Estimated by a model fitted to DFT

With ML-r2SCAN+rVV10, we obtain for a fcc Al(111)/orthorhombic SrSnO3(010) junction (remark: this method failed a lab check: work of separation) a work of separation of 2.3 J/m².
With ML-r2SCAN+rVV10, we obtain for a C40 NbGe2(0001)/bcc V(111) junction a work of separation of 4.2 J/m².
With ML-r2SCAN+rVV10, we obtain for the FeSi-structured RhSi(001)/Ce(111) interface (remark: this method has passed no lab check, and failed one on pairs that react) a work of separation of 3.1 J/m².
Calculations on the X2 oxyorthosilicate-structured Y2SiO5(001)/Hf(0001) interface with ML-r2SCAN+rVV10 (remark: this method failed a lab check: a work of adhesion's change between two substrates) yield a work of separation of 1.8 J/m².
Calculations on CuPd(110) on VN(110) (rock salt structure) with ML-r2SCAN+rVV10 (remark: this method has passed no lab check, and failed one on pairs that react) yield a work of separation of 3.1 J/m².
With ML-r2SCAN+rVV10, we obtain for P42/n Nb3Si(110) on Fm-3m Cu(110) a work of separation of 4 J/m².
With ML-r2SCAN+rVV10, we obtain for a fcc Au(100)/tetragonal CoGa3(001) junction a work of separation of 2.7 J/m².
With ML-r2SCAN+rVV10, we obtain for I4/mmm Ca4Sb2O(001) on Cmce P(010) a work of separation of 0.5 J/m².
Calculations on the B-terminated CuAl2-structured W2B(001)/Ag(001) interface with ML-r2SCAN+rVV10 (remark: this method has passed no lab check, and failed one on pairs that react) yield a work of separation of 2.4 J/m².
With ML-r2SCAN+rVV10, we obtain for a hexagonal VB2(10-11)/fcc Au(110) junction a work of separation of 2.6 J/m².
With ML-r2SCAN+rVV10, we obtain for a cubic Cu3VS4(100)/cubic Cs2PbCl6(100) junction a work of separation of 0.5 J/m².
Calculations on a hexagonal MoN(10-10)/orthorhombic BaMgF4(010) junction with ML-r2SCAN+rVV10 (remark: this method failed a lab check: work of separation) yield a work of separation of 0.7 J/m².